Properties predicted by machine learning for materials that may not exist (not calculations).

We ran ML-r2SCAN on Sc$_5$Ni$_2$Sb [Pnma, No. 62] and found that its shear modulus is 34.9 GPa.

When the (011) surface of Ca2ScAu [Cmcm] is calculated with ML-r2SCAN+rVV10, the work function φ is 2.89 eV.

When Os(0001) on MgWO4(010) (wolframite structure) is calculated with ML-r2SCAN+rVV10 with HSE06 band edges, the Φ$_{Bn}$ is 0.76 eV.

When Lu$_5$Ga$_3$O [P6$_3$/mcm, No. 193] is calculated with ML-r2SCAN, the predicted VBM–CBM gap is 0.00 eV.

When Sc$_6$Pb$_2$O [P-3m1, No. 164] is calculated with ML-r2SCAN, the shear modulus is 45.9 GPa.

We ran ML-r2SCAN on the (0 0 1) facet of Rh$_2$HgS$_4$ [Pnma, No. 62] (from the bulk band edges) and found that its ionization energy is 5.57 eV.

When amorphous Sc0.6Zn0.4O0.79N0.34 on 4H-SiC is calculated with ML-r2SCAN with hybrid band edges (remark: a learned potential made the glass; this method failed a lab check), the CBO (Sc$_{0.6}$Zn$_{0.4}$O$_{0.79}$N$_{0.34}$ − 4H-SiC) is -0.40 eV.

We ran ML-r2SCAN on a neutral La vacancy in LaPd$_8$Cu$_4$ [I4/mmm, No. 139] (lanthanum chemical potential at its upper limit) and found that its formation energy is 5.47 eV.

When Pu$_6$Cu$_3$Pb$_9$Se$_2$S$_{19}$ [Cmc2$_1$, No. 36] is calculated with ML-r2SCAN (remark: without LO-TO splitting), the highest-frequency Γ mode without LO–TO splitting is 312 1/cm.

When F-43m CdSe(100) on P-43m Cu3TaS4(100) is calculated with ML-r2SCAN+rVV10 with HSE06 band edges, the VBO (CdSe − Cu$_3$TaS$_4$) is 0.68 eV.

When ZnV$_2$O$_6$(001) (C2/m) deposited on SiO$_2$(01-11) (P3$_2$21) is calculated with ML-r2SCAN+rVV10 with HSE06 band edges, the VBO (ZnV$_2$O$_6$ − SiO$_2$) is 0.85 eV.

When Tl on c-BN(001) is calculated with ML-r2SCAN with HSE06 band edges (remark: this method failed a lab check), the Φ$_{Bn}$ is 2.99 eV.

When the In$_{0.6875}$Al$_{0.25}$Ga$_{0.0625}$As/Al$_{0.5}$Ga$_{0.5}$As$_{0.25}$Sb$_{0.75}$ heterojunction, coherently strained to (001)-oriented InAs is calculated with ML-HSE06 + SOC (remark: this method failed a lab check), the CBO (Al$_{0.5}$Ga$_{0.5}$As$_{0.25}$Sb$_{0.75}$ − In$_{0.6875}$Al$_{0.25}$Ga$_{0.0625}$As) is 0.86 eV.

We ran ML-r2SCAN on a neutral O vacancy in RbTaO$_3$ [Pm-3m, No. 221] (oxygen chemical potential at its upper limit) and found that its formation energy is 5.86 eV.

When the (0 1 0) facet of WCuGe [Cmcm, No. 63] is calculated with ML-r2SCAN, the surface energy γ is 1.34 J m⁻².

When Cs2SnSeS2 [Cmc21] is calculated with ML-r2SCAN+rVV10, the CBM effective mass is 0.51 mₑ.

We ran an ML model of a dielectric-dependent hybrid + SOC on the β-(Al$_x$Ga$_{1-x}$)$_2$O$_3$ (x = 0.25)/β-Al$_{1.25}$In$_{0.5}$Ga$_{0.25}$O$_3$ heterojunction, coherently strained to (−201)-oriented β-Al$_{0.5}$Ga$_{1.5}$O$_3$ (remark: this method failed a lab check) and found that its VBO (β-Al$_{0.5}$Ga$_{1.5}$O$_3$ − β-Al$_{1.25}$In$_{0.5}$Ga$_{0.25}$O$_3$) is -0.19 eV.

When P63/mmc Ti3SiC2(10-12) on I4/mmm Ba3In2O6(001) is calculated with ML-r2SCAN+rVV10 (remark: this method failed a lab check), the work per unit area to separate the interface into two free surfaces is 1.98 J m⁻².

When the (2 1 0) facet of Ni$_4$MoSr$_4$ [I4/m, No. 87] is calculated with ML-PBEsol, the work function φ is 2.68 eV.

When 81.7SiO$_2$-13Ta$_2$O$_5$-5.3La$_2$O$_3$ glass (mol%) is calculated with ML-HSE06 (remark: a learned potential made the glass), the predicted E$_g$ including tail states is 5.32 eV.

When the (1 5 0) facet of Sc$_4$N$_3$F [Cmmm, No. 65] is calculated with ML-r2SCAN+rVV10, the surface energy γ is 1.52 J m⁻².

We ran ML-r2SCAN on an amorphous SiO$_2$/HfO$_2$ gate stack with 75% Sc–25% Sr oxide dipole layer (remark: a learned potential made the glass; this method failed a lab check; the HfO2 is largely crystalline) and found that its ΔVt is -0.453 V.

We ran ML-r2SCAN on NaSr$_4$SiS$_4$ [Pban, No. 50] and found that its CBM effective mass is 0.62 mₑ.

We ran ML-r2SCAN on Ba4Si3SnPd4S16 [Cmm2] (remark: without LO-TO splitting) and found that its highest-frequency Γ mode without LO–TO splitting is 601 1/cm.